Estimated by a model fitted to DFT

Task: estimate the estimated r2SCAN+rVV10 result for LaAlO3(11-20) (R-3c)/GaN(110) (F-43m).
Answer: work of interfacial separation 2.42 J m-2

Task: estimate the estimated r2SCAN+rVV10 result for KMgF3(110) (Pm-3m)/Sr2Nb2O7(010) (Cmc2_1).
Answer: work of interfacial separation 0.83 J m-2

Task: estimate the estimated r2SCAN+rVV10 result for P4/nmm ZrS(001) on Fm-3m NbN(100).
Answer: work of interfacial separation 1 J m-2

Q: What does estimated r2SCAN+rVV10 give for ScGe2(010) (Cmcm)/MgTi2O5(001) (Cmcm) (remark: this method failed a lab check: work of separation)?
A: The work of interfacial separation is 1.56 J m-2.